Estimates for ideal, clean interfaces

CoAl(110) on Na2O(110) (antifluorite structure) | ML-predicted r2SCAN+rVV10 (remark: this method failed a lab check: a work of adhesion's change between two substrates) | ideal work of separation 1.27 J m⁻²
R-3m Ba3P2O8(0001) on P-4m2 AlInP2(100) [zincblende (110)] | ML-predicted r2SCAN+rVV10 | ideal work of separation 0.33 J m⁻²
Na₂HgO₂ (001) (I4/mmm)/LaNbO₄ (110) (C2/c) interface | ML-predicted r2SCAN+rVV10 | ideal work of separation 0.8 J m⁻²
FePt (001) (P4/mmm)/MoB₂ (011̄2) (R3̄m) interface | ML-predicted r2SCAN+rVV10 | ideal work of separation 4.16 J m⁻²
Ga (010)–SiC (110) (zinc blende type) interface | ML-predicted r2SCAN+rVV10 (remark: this method failed its lab check) | ideal work of separation 2.57 J m⁻²
Al (100) (Fm3̄m)/PbZrO₃ (011) (Pbam) interface | ML-predicted r2SCAN+rVV10 (remark: this method failed a lab check: work of separation) | ideal work of separation 1.46 J m⁻²
P63mc BeO(11-20) on F-43m ScPtSb(100) | ML-predicted r2SCAN+rVV10 | ideal work of separation 0.54 J m⁻²
TiIr₃ (110) (Pm3̄m)/NbPd₃ (112) (I4/mmm) interface | ML-predicted r2SCAN+rVV10 | ideal work of separation 4.54 J m⁻²
Pr₂O₂Te (103) (I4/mmm)/ZnGa₂O₄ (110) (Fd3̄m) interface | ML-predicted r2SCAN+rVV10 | ideal work of separation 1.33 J m⁻²
Ag (110) (Fm3̄m)/WSe₂ (0001) (P6₃/mmc) interface | ML-predicted r2SCAN+rVV10 (remark: this method failed a lab check: work of separation) | ideal work of separation 0.78 J m⁻²
R-3m PtCoO2(01-12) on Im-3m Cs(110) | ML-predicted r2SCAN+rVV10 | ideal work of separation 1.07 J m⁻²
Fe₃Si (100) (Fm3̄m)/Ni₃Sn₄ (100) (C2/m) interface | ML-predicted r2SCAN+rVV10 | ideal work of separation 3.81 J m⁻²
YSi (001) (Cmcm)/InGaP₂ (100) (P4̄m2) [zincblende (110)] interface | ML-predicted r2SCAN+rVV10 (remark: this method failed a lab check: work of separation) | ideal work of separation 1.32 J m⁻²
P3121 BaZnO2(01-12) on Cmcm Sr3Sn2O7(100) | ML-predicted r2SCAN+rVV10 | ideal work of separation 1.03 J m⁻²
Be (0001)–B-terminated rhombohedral MoB2-type MoB₂ (0001) interface | ML-predicted r2SCAN+rVV10 (remark: this method has passed no lab check, and failed one on pairs that react) | ideal work of separation 2.92 J m⁻²
MgO (100) (Fm3̄m)/TbN (100) (Fm3̄m) interface | ML-predicted r2SCAN+rVV10 | ideal work of separation 0.59 J m⁻²